About these data: all values are estimated by a machine-learned model of the named method and are neither calculated nor measured. Some random noise has been added.

According to estimated HSE06, the binding energy of the complex (neutral pair from neutral constituents, isolated defects minus complex) for a defect pair of Si replacing In and vanadium replacing In in bixbyite diindium trioxide equals about -0.4 eV.
Applied to a complex of a bromine-on-nitrogen substitution and interstitial zinc in wurtzite gallium nitride (P63mc), estimated HSE06 gives the binding energy E_b for neutral pair from neutral constituents (positive = bound) as 0.0 eV.
Next is N on O's site next to interstitial H in cubic Sc2O3 (Ia-3), where estimated HSE06 puts the binding energy (positive if they attract) (between neutral defects) at 3.77 eV.
The estimated HSE06 result for the binding energy Eb for neutral defects (positive means attraction) of the Cr–vacancy complex (Cr_i–V_B) in cubic boron arsenide (F-43m) is 3.02 eV.
We consider bismuth on the S sublattice adjacent to rhenium substituting for W in 1L-WS2, for which the estimated HSE06 neutral-pair binding energy (positive when the pair is more stable than its separate neutral parts) is 0.89 eV.
We consider a H interstitial adjacent to a Li interstitial in 2H-tungsten disulfide, for which the estimated HSE06 E<sub>b</sub> (neutral defects, energy cost of separating the pair) is 0.7 eV.
For a system consisting of the nearest-neighbour configuration of rhenium at a site normally held by W and an extra tantalum atom on the monolayer in 1L-WS2, the estimated HSE06 binding energy (energy released when two neutral defects form a neutral pair) is 1.4 eV.
The value we adopt for the estimated HSE06 binding energy for neutral defects (energy cost of separating the pair) of the O_i-B_i associate in wurtzite AlN is 4.6 eV.
Estimated HSE06 | the molybdenum interstitial complexed with an antimony-for-sulfur substitution in tungstenite (WS2) (#194) | complex binding energy (> 0 is attractive) for neutral defects | about 2.7 eV
Estimated HSE06 | interstitial Pt next to interstitial Ti in tetragonal SrTiO3 (I4/mcm) | complex binding energy (energy released on pairing) for neutral defects | 1.4 eV
Applied to the Sc-Zn pair (Sc_i–Zn_i) in 4H-carborundum (P63mc), estimated HSE06 gives the association energy for neutral pair from neutral constituents (energy released on pairing) as about 0.8 eV.
The estimated HSE06 data give the binding energy (positive means attraction) for neutral defects for Nb on In's site next to Pt on In's site in InGaZnO4 (P2/m, an ordered alloy) as 0.0 eV.
Estimated binding energy (cost of moving the two defects far apart, all species neutral) for the 1NN complex of hydrogen occupying one S site with a single tantalum adatom in 1L-MoS2 (estimated HSE06): 1.5 eV.
Within estimated HSE06, the binding energy (neutral defects, positive means attraction) for the Sb<sub>Ga</sub>-Cu<sub>i</sub> associate in 3C-GaP comes to 0.24 eV.
Checked the estimated HSE06 binding energy (positive if they attract) (between neutral defects) for a W-for-Ga substitution adjacent to an interstitial Ta atom in InGaZnO4 (P2/m, ordered alloy structure) and got -0.8 eV.
The estimated HSE06 value of the Eb for neutral defects (> 0 is attractive) for a vacancy of Al next to P on La's site in rhombohedral LaAlO3 (R-3c) is about 5.30 eV.
